ML estimates for materials that may not exist (not first-principles results):

## amorphous Ge6Sr7Te69S18
ML-r2SCAN with HSE06's shift results
remark: a learned potential made the glass; this method failed a lab check
predicted Tauc optical gap: 0.68 eV

## a-Se-Sb-As (30 at.% Sb and 11 at.% As, balance Se)
ML-r2SCAN with HSE06's shift results
remark: a learned potential made the glass; this method failed a lab check
predicted Tauc optical gap: 1.38 eV

## amorphous La67Mg21Hf12 oxide
ML-r2SCAN with HSE06's shift results
remark: a learned potential made the glass; this method failed a lab check
predicted Tauc optical gap: 5.08 eV

## amorphous hafnium aluminum lanthanum oxide (Hf0.38Al0.32La0.3O1.69)
ML-r2SCAN with HSE06's shift results
remark: a learned potential made the glass; this method failed a lab check
predicted Tauc optical gap: 5.68 eV

## amorphous tantalum boron aluminum oxide (Ta0.49B0.28Al0.23O1.99)
ML-r2SCAN with HSE06's shift results
remark: a learned potential made the glass; this method failed a lab check
predicted Tauc optical gap: 4.91 eV

## amorphous aluminum tantalum oxide (Al0.52Ta0.48O1.98)
ML-r2SCAN with HSE06's shift results
remark: a learned potential made the glass; this method failed a lab check
predicted Tauc optical gap: 4.89 eV

## amorphous tantalum zirconium yttrium scandium oxide (Ta0.37Zr0.28Y0.19Sc0.16O2.01)
ML-r2SCAN with HSE06's shift results
remark: a learned potential made the glass; this method failed a lab check
predicted Tauc optical gap: 4.93 eV

## amorphous Si28Te50Se22
ML-r2SCAN with HSE06's shift results
remark: a learned potential made the glass; this method failed a lab check
predicted Tauc optical gap: 1.25 eV

## a-(Al0.58La0.27Y0.15)2O3
ML-r2SCAN with HSE06's shift results
remark: a learned potential made the glass; this method failed a lab check
predicted Tauc optical gap: 5.88 eV

## amorphous Al40Si38Ti22 oxynitride with 50% N
ML-r2SCAN with HSE06's shift results
remark: a learned potential made the glass; this method failed a lab check
predicted Tauc optical gap: 3.51 eV

## amorphous tantalum germanium phosphorus boron oxide (Ta0.33Ge0.24P0.24B0.19O2.19)
ML-r2SCAN with HSE06's shift results
remark: a learned potential made the glass; this method failed a lab check
predicted Tauc optical gap: 5.10 eV

## amorphous zirconium barium niobium oxide (Zr0.66Ba0.19Nb0.15O1.885)
ML-r2SCAN with HSE06's shift results
remark: a learned potential made the glass; this method failed a lab check
predicted Tauc optical gap: 4.75 eV

## a-BSiAlON (16.3 at.% B, 13.8 at.% Si, 11.7 at.% Al, 34.9 at.% O and 23.2 at.% N)
ML-r2SCAN with HSE06's shift results
remark: a learned potential made the glass; this method failed a lab check
predicted Tauc optical gap: 5.24 eV

## a-BAlMgSiON (22.8 at.% B, 12.7 at.% Al, 6.6 at.% Mg, 1.8 at.% Si, 42.2 at.% O and 14.1 at.% N)
ML-r2SCAN with HSE06's shift results
remark: a learned potential made the glass; this method failed a lab check
predicted Tauc optical gap: 5.43 eV

## amorphous Zr43Hf28Ta19Al10 oxide
ML-r2SCAN with HSE06's shift results
remark: a learned potential made the glass; this method failed a lab check
predicted Tauc optical gap: 4.98 eV

## amorphous Ta57Y43 oxide
ML-r2SCAN with HSE06's shift results
remark: a learned potential made the glass; this method failed a lab check
predicted Tauc optical gap: 4.92 eV

## a-ZrAlON (31.8 at.% Zr, 3.5 at.% Al, 56.3 at.% O and 8.4 at.% N)
ML-r2SCAN with HSE06's shift results
remark: a learned potential made the glass; this method failed a lab check
predicted Tauc optical gap: 3.92 eV

## amorphous Sb36Ge4Te60
ML-r2SCAN with HSE06's shift results
remark: a learned potential made the glass; this method failed a lab check
predicted Tauc optical gap: 0.66 eV

## amorphous titanium aluminum oxide (Ti0.57Al0.43O1.785)
ML-r2SCAN with HSE06's shift results
remark: a learned potential made the glass; this method failed a lab check
predicted Tauc optical gap: 4.15 eV

## a-Se-Sb-Ge (40 at.% Sb and 11 at.% Ge, balance Se)
ML-r2SCAN with HSE06's shift results
remark: a learned potential made the glass; this method failed a lab check
predicted Tauc optical gap: 0.87 eV

## amorphous Lu97La3 oxynitride with 15% N
ML-r2SCAN with HSE06's shift results
remark: a learned potential made the glass; this method failed a lab check
predicted Tauc optical gap: 3.66 eV

## a-Si-Li-Al-O (cation ratio Si:Li:Al = 78:15:7)
ML-r2SCAN with HSE06's shift results
remark: a learned potential made the glass; this method failed a lab check
predicted Tauc optical gap: 7.24 eV

## amorphous S34Ta37Se29
ML-r2SCAN with HSE06's shift results
remark: a learned potential made the glass; this method failed a lab check
predicted Tauc optical gap: 2.25 eV

## a-NbHfBaON (21.9 at.% Nb, 7.3 at.% Hf, 5.6 at.% Ba, 46.4 at.% O and 18.9 at.% N)
ML-r2SCAN with HSE06's shift results
remark: a learned potential made the glass; this method failed a lab check
predicted Tauc optical gap: 3.32 eV